Provenance: each value below was estimated by a machine-learned model emulating the named method, and none was calculated or measured. Some random noise has been added.

Note on the vacancy-dopant cluster NSn2V in Ge: total binding energy (neutral cluster relative to all its separate neutral parts, positive if bound) with surrogate HSE06 is 2.70 eV.
The predicted trap binding energy (last interstitial only, all species neutral, positive if trapped) for a vacant site bordered by three Sn in substitutional positions in diamond cubic Si (Fd-3m) with an interstitial scandium atom attached, using surrogate HSE06, is 1.8 eV.
The surrogate HSE06 value of the pairing energy for neutral defects (positive if bound) for the Nb-Al pair (Nb_i–Al_i) in zincblende SiGe (chemically ordered alloy) is about 0.9 eV.
In surrogate HSE06, the association energy for neutral pair from neutral constituents (energy cost of separating the pair) associated with a pair made of zirconium in an interstitial position and ruthenium in an interstitial position in Ge is 1.8 eV.
Applied to the (La$_\text{Si}$ + Pt$_\text{i}$) complex in zinc-blende SiGe (an ordered alloy), surrogate HSE06 gives the binding energy E$_b$ (energy released on pairing) for neutral pair from neutral constituents as about 2.2 eV.
Turning to a complex of substitutional In and substitutional Cd (In$_{\mathrm{Ge}}$–Cd$_{\mathrm{Ge}}$) in diamond-cubic Ge, the surrogate HSE06 binding energy (positive if they attract) (between neutral defects) amounts to 0.8 eV.
For a pair made of a W substitutional and a vanadium substitutional in diamond-cubic germanium (Fd-3m, No. 227), the E<sub>b</sub> (positive if bound) for neutral pair from neutral constituents expected from surrogate HSE06 is 2.4 eV.
For Re on Ge's site next to interstitial Mn in zinc-blende SiGe (F-43m, an ordered alloy), surrogate HSE06 gives the binding energy (positive if they attract) (between neutral defects) as 2.06 eV.
The surrogate HSE06 number for the interstitial trapping energy (energy before capture minus energy after, neutral charge states throughout) of an extra oxygen atom between lattice sites trapped by the vacancy-dopant cluster AlV in α-Ge is about 2.41 eV.
We consider Al on Ge's site next to Te on Ge's site in diamond-cubic Ge (Fd-3m), for which the surrogate HSE06 pair binding energy for neutral pair from neutral constituents (isolated defects minus complex) is about 1.5 eV.
The value we adopt for the surrogate HSE06 binding energy (positive if they attract) (between neutral defects) of an Al_i-Sc_Si pair in Si is 2.0 eV.
Based on surrogate HSE06, the binding energy (positive if they attract) (between neutral defects) for Mn on Ge's site next to interstitial Nb in diamond-cubic Ge (Fd-3m) is estimated at 2.37 eV.
With the surrogate HSE06 functional, the binding energy (positive if they attract) (between neutral defects) for Au on Ge's site next to interstitial Cu in zinc-blende SiGe (F-43m, an ordered alloy) works out to 1.2 eV.
As for Au on Si's site next to interstitial S in zinc-blende SiGe (F-43m, an ordered alloy), the binding energy for neutral defects (energy cost of separating the pair) with surrogate HSE06 comes out at about 1.0 eV.
Surrogate HSE06 | sulfur replacing silicon paired with copper replacing silicon in zinc-blende Si0.5Ge0.5 (an ordered alloy) | pairing energy for neutral pair from neutral constituents (isolated defects minus complex) | 1.4 eV
The interstitial-to-cluster binding energy that surrogate HSE06 assigns to the complex formed when the zirconium interstitial joins a dopant-vacancy complex of composition Sb2V in diamond-cubic Ge (Fd-3m) (remark: all defects neutral) is 2.4 eV.
For reference, the surrogate HSE06 binding energy (positive if they attract) (between neutral defects) for the (Cd_Si + Pt_i) complex in diamond cubic elemental silicon is 1.68 eV.
Checked the surrogate HSE06 association energy for neutral pair from neutral constituents (positive = bound) for the Hf-Cu pair (Hf$_\text{Ge}$–Cu$_\text{i}$) in α-germanium and got about 0.76 eV.
